Estimated by a model fitted to DFT

Pd(100)/CdCN2(01-12) / ML-predicted r²SCAN+rVV10 (remark: this method failed a lab check: work of separation) / W_sep: 1.28 J/m²
Gd2BiO2(101)/Bi2Te2S(0001) / ML-predicted r²SCAN+rVV10 (remark: this method failed a lab check: work of separation) / W_sep: 0.53 J/m²
Cu2SnTe3(101)/DyH2(111) / ML-predicted r²SCAN+rVV10 / W_sep: 1.27 J/m²
ScGe(010)/Ni3C(01-12) / ML-predicted r²SCAN+rVV10 / W_sep: 3.33 J/m²
α-W(111)/TiC(100) / ML-predicted r²SCAN+rVV10 / W_sep: 3.38 J/m²
Ru-terminated RuSi(111) with a Ni(001) overlayer / ML-predicted r²SCAN+rVV10 (remark: this method has passed no lab check, and failed one on pairs that react) / W_sep: 3.92 J/m²
LiI(100)/ZnSb2O6(100) / ML-predicted r²SCAN+rVV10 / W_sep: 0.58 J/m²
ZrSi2(021)/TmMg(110) / ML-predicted r²SCAN+rVV10 / W_sep: 2.93 J/m²
Fm-3m ThN(100) on Fm-3m K2Se(110) / ML-predicted r²SCAN+rVV10 (remark: this method failed a lab check: work of separation) / W_sep: 0.68 J/m²
K2HgO2(001)/Si(100) / ML-predicted r²SCAN+rVV10 / W_sep: 2.68 J/m²
MgAg(110)/ZrB2(10-11) / ML-predicted r²SCAN+rVV10 / W_sep: 2.42 J/m²
P-6m2 MoC(11-20) on Fd-3m LiGa(111) / ML-predicted r²SCAN+rVV10 / W_sep: 2.21 J/m²
tetragonal zirconia-type HfO2(101) with a Ti(0001) overlayer / ML-predicted r²SCAN+rVV10 (remark: this method failed a lab check: a work of adhesion's change between two substrates) / W_sep: 2.73 J/m²
Ti2N(110) with a Zn(0001) overlayer / ML-predicted r²SCAN+rVV10 (remark: this method has passed no lab check, and failed one on pairs that react) / W_sep: 2.77 J/m²
Mo2GaC(10-10)/PtIn2(110) / ML-predicted r²SCAN+rVV10 / W_sep: 1.59 J/m²
Zr2InN(0001)/In(101) / ML-predicted r²SCAN+rVV10 / W_sep: 3.24 J/m²
Cu2ZnGeS4(110)/NaNO3(10-14) / ML-predicted r²SCAN+rVV10 / W_sep: 0.19 J/m²
Pm-3m YZn(111) on I41/amd YPO4(110) / ML-predicted r²SCAN+rVV10 (remark: this method failed a lab check: work of separation) / W_sep: 1.02 J/m²
Pm-3m NdZn(110) on P21/c Mg3P2O8(011) / ML-predicted r²SCAN+rVV10 (remark: this method failed a lab check: work of separation) / W_sep: 0.94 J/m²
hexagonal Co(10-10)/Hf5Al3N(10-10) / ML-predicted r²SCAN+rVV10 / W_sep: 3.94 J/m²
NbB2(0001)/GaF3(01-12) / ML-predicted r²SCAN+rVV10 (remark: this method failed a lab check: work of separation) / W_sep: 2.06 J/m²
Li2Te(111)/Ga2AsP(100) [zincblende (110)] / ML-predicted r²SCAN+rVV10 / W_sep: 0.47 J/m²
Sb2Te(0001)/CoGe2(201) / ML-predicted r²SCAN+rVV10 / W_sep: 0.97 J/m²
Cu(100)/Ta5N6(10-10) / ML-predicted r²SCAN+rVV10 / W_sep: 3.6 J/m²
Bi2Se3(0001)/ThS2(001) / ML-predicted r²SCAN+rVV10 / W_sep: 0.53 J/m²
SiGe(110)/AgCuS(010) / ML-predicted r²SCAN+rVV10 / W_sep: 1.71 J/m²
Pt2Ge(10-11)/PtIn2(110) / ML-predicted r²SCAN+rVV10 / W_sep: 2.45 J/m²
I4/mmm Sr4As2O(110) on Cmc21 Rb2Se3(110) / ML-predicted r²SCAN+rVV10 / W_sep: 0.59 J/m²
AlF3(10−10) with a Zn(0001) overlayer / ML-predicted r²SCAN+rVV10 (remark: this method failed a lab check: a work of adhesion's change between two substrates) / W_sep: 0.2 J/m²
polar orthorhombic hafnia-type ZrO2(210) with a Ba(110) overlayer / ML-predicted r²SCAN+rVV10 (remark: this method failed a lab check: a work of adhesion's change between two substrates) / W_sep: 1.26 J/m²
P-3m1 BaMg2Bi2(0001) on P3121 GaAsO4(0001) / ML-predicted r²SCAN+rVV10 / W_sep: 2.09 J/m²
Cu3Sn(100)/Pt(100) / ML-predicted r²SCAN+rVV10 / W_sep: 3.82 J/m²